# Approximate values from a learned model for materials that may not exist (not first-principles results)

According to ML-r2SCAN+D3, a-Ge27As9S64 (at.%) (remark: a learned potential made the glass) has a predicted gap without tail states of 2.30 eV. At the ML-r2SCAN+rVV10 with HSE06 band edges level, Au(001) on GaN(11−20) (wurtzite structure) shows an electron barrier of 1.46 eV. According to an ML model of a dielectric-dependent hybrid + spin-orbit coupling, the junction between β-Al1.25In0.25Ga0.5O3 and β-In0.25Al0.75GaO3, strained to β-Al0.25Ga1.75O3 (010) (remark: this method failed a lab check) has a hole barrier from the first layer into the second of -0.16 eV. At the ML-HSE06 level, Cs3ErP2O8(01-11) surface in No. 164 (from the bulk band edges) (remark: 4f levels left out) shows an ionization potential of 5.90 eV. According to ML-HSE06 + spin-orbit coupling, the junction between Mg0.125Cd0.875Te and magnesium telluride, strained to CdTe (110) (remark: this method failed a lab check) has an electron barrier from the first layer into the second of 0.86 eV. At the ML-r²SCAN level, ScNd3O6(21-34) surface in No. 148 (remark: 4f levels left out) shows an ionization potential of 4.43 eV. According to ML-r2SCAN+rVV10, amorphous Sn61La39 oxide (remark: a learned potential made the glass) has a formation energy of -2.50 eV/atom. According to ML-r²SCAN, Zn3S2O in No. 25 (remark: without LO-TO splitting) has a highest zone-center phonon frequency of 482 cm⁻¹.